At the ML-r2SCAN level, Cs$_2$AgLuF$_6$ (cesium silver lutetium fluoride) [Fm$\bar{3}$m] shows a CBM effective mass of 0.52 m₀.
At the ML-HSE06 with spin-orbit coupling where it matters, over all directions level, BaSn$_6$Ge$_2$B$_2$O$_{14}$ [Pnma] shows a CBM effective mass of 0.77 m₀.
At the ML-r²SCAN+U+rVV10 level, CuMnInCl$_4$ (copper manganese indium chloride) [P2$_1$/m] shows a CBM effective mass of 0.84 m₀.
According to ML-r²SCAN+rVV10, Tl3Sc(AsO4)4 [C2/m] has a CBM effective mass of 0.39 m₀.
At the ML-r2SCAN level, NaErP$_4$O$_{12}$ [P2$_1$/c] shows a CBM effective mass of 0.53 m₀.
According to ML-r²SCAN+rVV10, In2SnO4 [Pc] has a CBM effective mass of 0.67 m₀.
According to ML-r²SCAN+rVV10, CsAgHfSe$_3$ (cesium silver hafnium selenide) [P2$_1$/m] has a CBM effective mass of 0.72 m₀.
According to ML-r²SCAN+rVV10, C$_5$H$_7$ClN$_2$O$_3$S [P$\bar{1}$] has a CBM effective mass of 6.8 m₀.
At the ML-r²SCAN+rVV10 level, Li$_2$ZnSiTe$_2$Se$_2$ [Pc] shows a CBM effective mass of 0.64 m₀.
At the ML-r2SCAN level, Na4RhF7 [F-43m] shows a CBM effective mass of 3.4 m₀.
At the ML-r²SCAN+rVV10 level, NaGdGe$_2$Cl$_8$ [P$\bar{1}$] shows a CBM effective mass of 8.7 m₀.
According to ML-r²SCAN+rVV10, Ba5Li5Bi5Se9S6 [P21/c] has a CBM effective mass of 0.39 m₀.